Estimates for ideal, clean interfaces

cubic LaSb(100) with a trigonal HfTe₂(0001) overlayer was studied in surrogate r2SCAN+rVV10, where its work of interfacial separation equals 0.5 J/m2.
Within surrogate r2SCAN+rVV10, I4/mmm SrGa4(103) on Fm-3m ScSe(100) is found to have a work of interfacial separation of 0.9 J/m2.
Within surrogate r2SCAN+rVV10, Sb(0001) deposited on MoN-terminated MoN(112̄0) (remark: this method has passed no lab check, and failed one on pairs that react) is found to have a work of separation (WoS) of 1.3 J/m2.
Within surrogate r2SCAN+rVV10, A-Nd₂O₃(0001) with a cubic ZrRu(111) overlayer (remark: this method failed a lab check: work of separation) is found to have a work of interfacial separation of 2 J/m2.
Within surrogate r2SCAN+rVV10, Pm-3m LaMg(100) on P4/nmm LaOF(100) (remark: this method failed a lab check: work of separation) is found to have a work of interfacial separation of 1.3 J/m2.
Within surrogate r2SCAN+rVV10, tetragonal Ba₂PbO₄(001) with a rhombohedral Bi₂Se₃(0001) overlayer is found to have a work of interfacial separation of 0.3 J/m2.
Within surrogate r2SCAN+rVV10, β-Mn-type Mo₃Al₂C(100) with a cubic HfN(100) overlayer is found to have a work of interfacial separation of 3.5 J/m2.
anti-K2NiF4-type Ca₄Bi₂O(001) with a tetragonal Mo₂N(001) overlayer was studied in surrogate r2SCAN+rVV10 (remark: this method failed a lab check: work of separation), where its work of interfacial separation equals 1.2 J/m2.
body-centered cubic Nb(111) with a tetragonal WSi₂(101) overlayer was studied in surrogate r2SCAN+rVV10, where its work of interfacial separation equals 4.8 J/m2.
tetragonal ThOTe(001) with a tetragonal Cu₂ZnSnSe₄(001) overlayer was studied in surrogate r2SCAN+rVV10, where its work of interfacial separation equals 0.6 J/m2.
Within surrogate r2SCAN+rVV10, hexagonal Mg(101̄0) with a MAX-phase Ti₂GaN(0001) overlayer is found to have a work of interfacial separation of 3 J/m2.
cubic ZnTe(110) with a hexagonal Ti₂GaC(0001) overlayer was studied in surrogate r2SCAN+rVV10 (remark: this method failed a lab check: work of separation), where its work of interfacial separation equals 2.4 J/m2.
hexagonal CdSe(0001)B with a face-centered cubic Pt(111) overlayer was studied in surrogate r2SCAN+rVV10 (remark: this method failed a lab check: work of separation), where its work of interfacial separation equals 2.1 J/m2.
Within surrogate r2SCAN+rVV10, Cu₃Au(111) deposited on Na₂O(110) (remark: this method failed a lab check: a work of adhesion's change between two substrates) is found to have a work of separation (WoS) of 1.1 J/m2.
Within surrogate r2SCAN+rVV10, Fm-3m Co2FeAl(100) on Cmcm NiB(111) is found to have a work of interfacial separation of 4.7 J/m2.
Ni(001) deposited on N-terminated tungsten carbide-structured TaN(101̄2) was studied in surrogate r2SCAN+rVV10 (remark: this method has passed no lab check, and failed one on pairs that react), where its work of separation (WoS) equals 3.1 J/m2.
Within surrogate r2SCAN+rVV10, Cmc21 K2Se3(100) on F-43m ZnS(110) is found to have a work of interfacial separation of 0.5 J/m2.
Within surrogate r2SCAN+rVV10, P21/m TaSe3(10-1) on P63/mmc Ti2GaC(0001) is found to have a work of interfacial separation of 2.8 J/m2.
cubic Y₂Ti₂O₇(110) with a t-HfO₂(100) overlayer was studied in surrogate r2SCAN+rVV10, where its work of interfacial separation equals 2 J/m2.
rhombohedral Ti₅Al₂C₃(0001) with a tetragonal Hf₂Ge(112) overlayer was studied in surrogate r2SCAN+rVV10, where its work of interfacial separation equals 3.9 J/m2.
CsCl-type HoRh(111) with a face-centered cubic Ac(100) overlayer was studied in surrogate r2SCAN+rVV10, where its work of interfacial separation equals 2.7 J/m2.
α-Ti₂Se(010) with a body-centered cubic Na(111) overlayer was studied in surrogate r2SCAN+rVV10, where its work of interfacial separation equals 1 J/m2.
Within surrogate r2SCAN+rVV10, cubic PbS(100) with a tetragonal Ba₂Nb₅O₉(001) overlayer (remark: this method failed a lab check: work of separation) is found to have a work of interfacial separation of 1.3 J/m2.
Within surrogate r2SCAN+rVV10, P63/mmc Ru(10-10) on P63/mmc Nb2AlC(0001) is found to have a work of interfacial separation of 6.2 J/m2.